Formula  Theory  Remark  CBO (second layer − the first layer) [eV]
GaAsSb (Sb fraction 0.9375)/InP heterostructure (substrate: InAs0.25P0.75(001))  ML-HSE06 with spin–orbit coupling  this method failed a lab check  -0.48
HgCdTe (Hg fraction 0.375)/InAlP (In fraction 0.625) heterostructure (substrate: GaSb(001))  ML-HSE06 with spin–orbit coupling  this method failed a lab check  0.34